# Neural-network predictions (not first-principles results)

* NaHF₂(011̄2)/Ag₂BaSnS₄(100) heterostructure: ML-r²SCAN+rVV10 with HSE06 band edges ΔE_v (NaHF₂ relative to Ag₂BaSnS₄) -5.25 eV
* Cs₂AgUBr₆ (space group #87): ML-HSE06 predicted band gap 2.61 eV
* Ba(ClO₃)₂·H₂O (space group #15), N incorporated on the O sublattice: ML-HSE06 (remark: further charges may be stable) (-/0) defect level above the top of the valence band 2.93 eV
* CsSmZrSe₄ (space group #19): ML-HSE06 electronic contribution to the dielectric constant 5.53
* Li2TaNbSe4 (space group P-6m2): ML-r²SCAN electron effective mass 0.62 mₑ
* K₄VPt₄ (space group #137): ML-HSE06 predicted band gap 0.00 eV
* Mn₇InN₂ (space group #123), (110) slab: ML-r²SCAN E_surf 1.36 J/m^2
* β-Al1.25In0.25Ga0.5O3/β-In0.25Ga1.75O3 on β-AlGaO3(−201): an ML model of a dielectric-dependent hybrid + SOC (remark: this method failed a lab check) ΔE_c (β-In₀.₂₅Ga₁.₇₅O₃ relative to β-Al₁.₂₅In₀.₂₅Ga₀.₅O₃) -0.83 eV
* Hf4GaN2 (space group Cmcm): ML-r²SCAN predicted band gap 0.00 eV
* ZrMo₂(100)/LaOCl(001) interface: ML-r²SCAN+rVV10 with HSE06 band edges (remark: this method failed a lab check) Schottky barrier height for electrons 1.10 eV
* Ga₂O₃(112̄0) (corundum structure)–NiAl(110) interface: ML-r²SCAN+rVV10 with HSE06 band edges Schottky barrier height for electrons 0.46 eV
* ScRhCu₂ (space group #225): ML-r²SCAN rigidity modulus 39.0 GPa
* KNa2AlO3 (space group Pnma): ML-r²SCAN effective mass (holes) 5.3 mₑ
* Rb₂AgGaF₆ (space group #225): ML-HSE06 predicted band gap 4.54 eV
* VSb(SeO₃)₄ (space group #14): ML-r²SCAN enthalpy of formation -1.21 eV per atom
* LaAlSc₂ (space group #191), (303̄1) slab: ML-r²SCAN E_surf 1.14 J/m^2
* Ti₂MoZn (space group #123), (103) slab: ML-r²SCAN E_vac − E_F 4.20 eV
* V₂As₂S₅O₅ (space group #4): ML-G0W0 with spin-orbit coupling predicted band gap 2.48 eV
* Zr₃Ta₄Zn₂InO₁₈ (space group #3): ML-r²SCAN+rVV10 predicted band gap 0.21 eV
* amorphous Sn68Te16W16 oxide: ML-r²SCAN+rVV10 (remark: a learned potential made the glass) mass density ρ_m 6.34 g/cm3
* NiRh₄Ir₄ (space group #139), (102) slab: an ML model of the study of adsorption in HSE06+D4 (starting from r²SCAN's structures) HSE06-D4 adsorption energy of CO -2.52 eV
* zirconium (Zr) (space group #194), dilute solid solution of silicon: ML-r²SCAN ΔH_sol (elemental solute reference) -0.98 eV
* CsPO2 (space group C2/c): ML-HSE06 electronic contribution to the dielectric constant 2.54
* Ga₂O₃(112̄0) (corundum structure)–Ir(111) interface: ML-r²SCAN+rVV10 with HSE06 band edges Schottky barrier height for electrons 1.27 eV
* glassy B₀.₆Si₀.₂₇Al₀.₁₃O₁.₆₃₅: ML-r²SCAN+rVV10 (remark: a learned potential made the glass) energy of formation ΔE_f -2.72 eV per atom
* a-Sr₀.₈Si₀.₂O₁.₂/monolayer MoSe₂ insulator-semiconductor interface: ML-r²SCAN with hybrid band edges (remark: a learned potential made the glass; this method failed a lab check) conduction band discontinuity (Sr₀.₈Si₀.₂O₁.₂ relative to MoSe₂) 3.09 eV
* MgPdPt (space group #38), (011) slab: ML-r²SCAN E_surf 1.51 J/m^2
* TiRuZnSi (space group #216): ML-r²SCAN+rVV10 direction-averaged phonon thermal conductivity of the isotopically pure crystal at 300 K from the Boltzmann transport equation with r2SCAN 6.4 W/(m·K)
* CaScSi₃O₈(OH) (space group #2), (112) slab, from the bulk band edges: ML-HSE06 ionization potential 8.76 eV
* P4mm BaTiO3(110) on Pnma SrCaGe(001): ML-r²SCAN+rVV10 with HSE06 band edges ΔE_v (BaTiO₃ relative to SrCaGe) -3.30 eV
* NbTe₂O₇ (space group #4), (110) slab, from the bulk band edges: ML-r²SCAN+U ionization potential 7.17 eV
* NiZn on amorphous SiO2: ML-r²SCAN (remark: a learned potential made the glass) rigid work of separation 0.28 J/m^2